Estimates, from a fitted model

Table. ML-estimated enthalpy of formation [eV atom⁻¹].
KSiSeN = -1.09
GdCl$_3$O$_9$ = -0.77
Zn$_{9.67}$Ta$_{3.33}$ intermetallic = -0.13
AsO = -1.04
potassium tungsten nitride K$_3$WN$_3$ [Cc] = -0.54
Ni13Eu = -0.09
SbN$_2$ = 0.51
DyOF = -4.22